compound, space group, system, theory, remark, result
Sr3CrO5, I4/mcm, N substitutional on O, ML-HSE06, further charges may be stable, (0/−) acceptor level above the valence band 1.52 eV
ilmenite cobalt titanate, -, (01-15) surface plane, ML-r2SCAN, -, surface energy per unit area 1.09 J m-2
La3Gd4BiO12, Cmc21, -, ML-r2SCAN, -, electron effective mass m* 2.32 m0
Sr2GeS4, P21, -, ML-r2SCANh, -, electronic contribution to the dielectric constant 4.50
Sr4GeN4, C2/c, Sb substitutional on Ge, "an ML model of the study of a defect (r2SCAN, against HSE06's band edges)", further charges may be stable, mid-gap defect formation energy in the most favourable chemical-potential limit 0.65 eV
Sc12Ni6Bi, Im-3, "neutral vacancy on the Bi sublattice, Bi-rich", ML-r2SCAN, -, defect formation energy 3.75 eV
Rb3FeAu3I14, R-3, -, ML-r2SCAN+rVV10, without LO-TO splitting, ω_max(Γ) 188 1/cm
Au5Sn contact to Ga2AsP(001), -, -, ML-r2SCAN, -, interface energy E_int 0.39 J m-2
amorphous Ti65Al25Ge10 oxide, -, -, ML-r2SCAN+rVV10, a learned potential made the glass, E 125 GPa
a-SiO2/a-HfO2 (oxide layer: 50% Ga + 50% Li), -, -, ML-r2SCAN, a learned potential made the glass; this method failed a lab check; the HfO2 is largely crystalline, ΔVT -0.529 V
Y9Sc3PdPt3N4, Cmcm, -, ML-r2SCAN, -, plasma frequency 2.11 eV
Ga solute in Cu at 700 K, -, -, ML-r2SCAN, -, segregation free energy at grain boundaries (ΔF_seg) -0.22 eV
trigonal calcium magnesium nitride (0001) on top of tetragonal copper indium diselenide (110), -, -, ML-r2SCAN+rVV10 with HSE06 band edges, -, valence band offset (CaMg2N2 relative to CuInSe2) -0.12 eV
Ba3CrN4, Pnma, "neutral vacancy on the Ba sublattice, Ba-rich", ML-r2SCAN, -, defect formation energy 4.65 eV
BeIr/alumina interface, -, -, ML-r2SCAN, a learned potential made the glass; this method failed a lab check, effective metal work function 4.36 eV
lead tungstate, P213, -, "ML-r2SCAN, quasi-harmonic to first order", -, αV/3 at 300 K (r2SCAN) 15.1 ×10⁻⁶ K⁻¹
Be2ZrSiAs4, I-4, -, ML-r2SCAN, -, high-frequency dielectric constant ε∞ (r2SCAN) 12.1
ReNi, P4/mmm, -, ML-r2SCAN, -, shear modulus of elasticity 121 GPa
S3H8Cl5N2NaO2Os, P-1, -, ML-r2SCAN+rVV10, -, bulk modulus B 16.3 GPa
ZrTiN2, P4/mmm, (0 0 1) surface plane, ML-r2SCAN, -, surface energy per unit area 1.50 J m-2
molybdenum diselenide monolayer contacted by chromium(100), -, -, ML-r2SCAN+rVV10 with HSE06 band edges, this method failed a lab check, Ec − EF at the interface 0.77 eV
a-Al0.41Ba0.31Si0.19Ca0.09O1.4, -, -, ML-r2SCAN+rVV10, a learned potential made the glass, E 65 GPa
Ir(001) on MgTiO3(0001) (ilmenite structure), -, -, ML-r2SCAN+rVV10 with HSE06 band edges, -, Ec − EF at the interface 2.65 eV
V4Mo3Fe, P4/mmm, (1 1 1) surface plane, ML-r2SCAN, -, surface energy per unit area 3.02 J m-2